Compound  Method  Remark  Dens. [g cm⁻³]
Si$_{0.08}$Sb$_{0.21}$Te$_{0.55}$Se$_{0.16}$ glass  ML-r2SCAN+rVV10  a learned potential made the glass  5.30